Surrogate-model predictions

We ran surrogate HSE06 on La on the Hf sublattice and a vacancy on the Hf sublattice side by side in monoclinic HfO2 and found that its binding energy of the 0 complex is 1.34 eV.